Estimated by a model fitted to DFT

Pt3Si (10-1) (C2/m)/CuInS2 (110) (I-42d) interface
functional: ML-r²SCAN+rVV10
remark: this method failed a lab check: work of separation
work of separation: 1.59 J/m2

Pm-3m TiRe(111) on R-3m NaTmS2(0001)
functional: ML-r²SCAN+rVV10
remark: this method failed a lab check: work of separation
work of separation: 1.58 J/m2

Zr3AlN (010) (Cmcm)/Pt2Si (101) (I4/mmm) interface
functional: ML-r²SCAN+rVV10
work of separation: 4.21 J/m2

I4/mcm CuAl2(101) on R-3m Ti5Al2C3(0001)
functional: ML-r²SCAN+rVV10
work of separation: 3.58 J/m2

FePt (001) (P4/mmm)/Hf3AlN (001) (Cmcm) interface
functional: ML-r²SCAN+rVV10
work of separation: 4.22 J/m2

P-421c Pd4Se(100) on Pnma CaSnO3(001)
functional: ML-r²SCAN+rVV10
remark: this method failed a lab check: work of separation
work of separation: 1.53 J/m2

Fm-3m Ni(100) on I4/mcm Ta5Si3(211)
functional: ML-r²SCAN+rVV10
work of separation: 4.84 J/m2

Sr3SnO (100) (Pm-3m)/LaPt2 (100) (Fd-3m) interface
functional: ML-r²SCAN+rVV10
work of separation: 1.7 J/m2

C2/c Nb2O5(100) on P63/mmc BaAgSb(0001)
functional: ML-r²SCAN+rVV10
work of separation: 0.77 J/m2

V3Sb (110) (Pm-3n)/BaPbO3 (100) (Imma) interface
functional: ML-r²SCAN+rVV10
remark: this method failed a lab check: work of separation
work of separation: 5.28 J/m2

Sr (001)/BeO (11−20) interface
functional: ML-r²SCAN+rVV10
remark: this method failed a lab check: a work of adhesion's change between two substrates
work of separation: 0.47 J/m2

Cu (100) (Fm-3m)/BaSe3 (001) (P-421m) interface
functional: ML-r²SCAN+rVV10
remark: this method failed a lab check: work of separation
work of separation: 2.06 J/m2

TiAlN2 (110) (P4/mmm) [rock salt (100)]/AgCuS (010) (Cmcm) interface
functional: ML-r²SCAN+rVV10
remark: this method failed a lab check: work of separation
work of separation: 0.98 J/m2

NdCd (100) (Pm-3m)/TiRe (111) (Pm-3m) interface
functional: ML-r²SCAN+rVV10
work of separation: 3.71 J/m2

NiSb (10-11) (P63/mmc)/YPt3 (110) (Pm-3m) interface
functional: ML-r²SCAN+rVV10
work of separation: 3.15 J/m2

Pt3Sn(111) on NaCl(110) (rock salt structure)
functional: ML-r²SCAN+rVV10
remark: this method failed a lab check: a work of adhesion's change between two substrates
work of separation: 0.5 J/m2